MoTl₂O₆ [Ibam] / ML-DFT-r2SCAN / vibrational free energy (50 K): 59 meV/atom